Output of a DFT surrogate for materials that may not exist.

formula & symmetry & functional & estimated minimum direct band gap [eV] \\
\hline
calcium iodide & C2/c, no. 15 & ML-r2SCAN+rVV10 & 4.1 \\
ordered Cs0.5Rb0.5CdSb & P-3m1, no. 164 & ML-r2SCAN+rVV10 & 0.5 \\
H2IBr & P-1, no. 2 & ML-r2SCAN+rVV10 & 3.6 \\
O14H16S4 & P-1, no. 2 & ML-HSE06 & 6.8 \\
Na14Sb2P6WAu4 & P21/c & ML-HSE06 & 0.9 \\
PtBaAs2O5 & P2_1/c, no. 14 & ML-r2SCAN & 2.3 \\
C14H28N2O6 & P-1, no. 2 & ML-HSE06 & 6.5 \\
ordered Mg0.5Zn0.5Te & P3m1, no. 156 & ML-HSE06 & 2.3 \\
V3CrMg2O11 & P-1, no. 2 & ML-HSE06 & 3.7 \\
Ge6H9GdO9 & P2_1, no. 4 & ML-r2SCAN+rVV10 & 4.2 \\
IrSnVO6 & P4_2nm, no. 102 & ML-r2SCAN+U & 0.5 \\
Ca2PH8NCl6 & Cc & ML-HSE06 & 6.0 \\
Cd9Be8Mg16Ge3Te12S24 & P1, no. 1 & ML-r2SCANh & 2.2 \\
C13H16CoClN2 & P-1, no. 2 & ML-HSE06 & 4.0 \\
Ba2Mn6SbWO15 & C2 & ML-r2SCAN+U & 1.2 \\
Br8H8Cl2VN4 & I4122 & ML-r2SCAN+rVV10 & 1.1 \\